Surrogate-model predictions

## Al2O3(100) (C2/m) grown on LaAsTe(001) (Pnma)
ML-r2SCAN+rVV10 results
W_sep: 0.4 J/m2